A fitted model's guesses for possibly hypothetical materials (not calculations).

With ML-DFT-r2SCAN, we obtain for the Nb-Os-Ir compound NbOsIr (space group Imm2) a bulk elastic modulus of 316 GPa.
With ML-DFT-r2SCAN, we obtain for BaMgAlInAu4 (space group Pmma) a bulk elastic modulus of 70 GPa.
With ML-r2SCAN+rVV10, we obtain for PuHfSeS3 (space group P2_1) a bulk elastic modulus of 54 GPa.
With ML-DFT-r2SCAN, we obtain for LaRh4Sn6 (space group I-42m) a bulk elastic modulus of 118 GPa.